Compound & Functional & Remark & Result \\
\hline
a-Si–Al–Ti–O–N (26.2 at.% Si, 7.6 at.% Al, 4.2 at.% Ti, 41.5 at.% O and 20.5 at.% N) & ML-DFT (r2SCAN) & a learned potential made the glass & predicted gap with tail states 2.07 eV \\
W5Si3 on diamond(111) & ML-DFT (r2SCAN) & - & interface energy 3.46 J/m² \\